Estimates, from a fitted model

# ML-estimated bandgap [eV]; ML-estimated volume per atom [Å³]; ML-estimated energy of formation [eV/atom]
VNaTe₂ is 0.38, 25.5, -0.73
Cd₂MgAs₂ (space group P3̄m1) is 0.66, 22.6, -0.39
Si₂CuS₃.₂O₀.₈ is 2.74, 20.2, -0.98
Cs₀.₃Na₀.₇As is 0.83, 28.8, -0.47
AlP0.34N0.66 is 2.68, 13.16, -1.22
CsICl₂O₂ is 3.76, 26.6, -1.06
Bi1.66Sb0.34Se2S is 0.46, 27.2, -0.30
ZnGa₀.₈Al₁.₂O₄ (space group Fd3̄m) is 5.63, 9.80, -2.72
K5Al3Cr6Fe3Se19 is 1.13, 25.1, -0.93
CaSr₃Sb₂O₉ is 4.17, 14.09, -2.70
Li₂TiK₂Se₄ (space group P4₂/mcm) is 2.31, 27.2, -1.40
Na₀.₅₆K₀.₄₄Ag₂PS₄ (space group I4̄2m) is 2.88, 22.0, -0.56
Ge₀.₄₁Sn₀.₅₉Bi₂Te₄ is 0.19, 32.1, -0.24
Na₀.₈Ag₀.₂Br is 4.39, 26.8, -1.57
Li2In2GeO6 is 4.15, 11.73, -2.05
FeSe₀.₀₂S₀.₉₈ is 0.82, 15.60, -0.52
Al₀.₇B₀.₃As (space group F4̄3m) is 1.82, 19.86, -0.35
TiLuY₃O₈ is 3.62, 13.19, -3.79
HgSnAg₂Te₄ (space group I4̄2m) is 0.34, 32.4, -0.15
YSb₂NO₈ is 3.35, 13.05, -1.74
CdLiCO₃F is 5.45, 11.69, -1.96
rubidium magnesium hydride is 4.50, 14.40, -0.35
Al2Sn0.81Ge0.19Te3 is 1.27, 30.8, -0.49
Y₃TlS₆ is 2.07, 24.7, -1.90